Properties predicted by machine learning for real and hypothetical materials

Calculations on amorphous Hf41Cu24Zr19Y16 oxide with ML-r2SCAN+rVV10 (remark: a learned potential made the glass) yield a Young modulus of 127 GPa.

With ML-r2SCAN+rVV10, we obtain for a-Si-Y-Ta-O (cation ratio Si:Y:Ta = 50:32:18) (remark: a learned potential made the glass) a Young modulus of 83 GPa.

With ML-r2SCAN, we obtain for Zr-Co-Mo-Al amorphous alloy (10 at.% Co, 9 at.% Mo and 7 at.% Al, balance Zr) (remark: a learned potential made the glass; the modulus is about 15% above a fully relaxed glass's) a Young modulus of 75 GPa.

With ML-r2SCAN, we obtain for amorphous Co68Na22W5Ta5 (remark: a learned potential made the glass; the modulus is about 15% above a fully relaxed glass's) a Young modulus of 70 GPa.

Calculations on a-Ti₂₀Ca₈.₃Zn₈.₃Al₇O₃₅.₆N₂₀.₉ with ML-r2SCAN+rVV10 (remark: a learned potential made the glass) yield a Young modulus of 121 GPa.

With ML-r2SCAN+rVV10, we obtain for amorphous Ta43Zr41Ga16 oxide (remark: a learned potential made the glass) a Young modulus of 110 GPa.

With ML-r2SCAN, we obtain for Fe-B-Zn-Co amorphous alloy (14 at.% B, 7 at.% Zn and 4 at.% Co, balance Fe) (remark: a learned potential made the glass; the modulus is about 15% above a fully relaxed glass's) a Young modulus of 152 GPa.

Calculations on a-Ta-Ba-Nb-O (cation ratio Ta:Ba:Nb = 56:23:21) with ML-r2SCAN+rVV10 (remark: a learned potential made the glass) yield a Young modulus of 67 GPa.